Machine-learning estimates, not calculations

Formula  Space group  Case  Theory  Remark  Result
monoclinic HfO2  -  Li in an interstitial position complexed with Nb on the Hf site  ML-DFT-HSE06  -  Eb (> 0 is attractive) for neutral pair from neutral constituents 1.45 eV
3C-SiC  F-43m  B on Si's site next to interstitial vanadium (V, which isn't a vacancy)  surrogate DFT-HSE06  shallow levels aren't counted  donor level (+/0) above Ev 1.85 eV